Estimated by a model fitted to DFT

Q: What does estimated HSE06 give for the Li–Cl complex (Li_i–Cl_i) in c-In2O3?
A: The pair binding energy for Cl_i¹⁺ + Li_i¹⁺ -> (Cl_i-Li_i)²⁺ (positive = bound) is -0.11 eV.

Task: estimate the ML-estimated HSE06 result for the S–F complex (S_O–F_O) in bixbyite Y2O3 (remark: shallow levels aren't counted).
Answer: (3+/1+) CTL above the VBM 1.46 eV

Q: What does estimated HSE06 give for the Be–Be complex (Be_Hf–Be_Hf) in baddeleyite-type HfO2?
A: The pair binding energy for Be_Hf¹⁻ + Be_Hf⁰ -> (Be_Hf-Be_Hf)¹⁻ (positive = bound) is 1.7 eV.

Task: estimate the surrogate HSE06 result for As on Zn's site next to Li on Zn's site in zinc-blende ZnS in F-43m.
Answer: pair binding energy for As_Zn⁰ + Li_Zn¹⁻ -> (As_Zn-Li_Zn)¹⁻ (positive = bound) 0.16 eV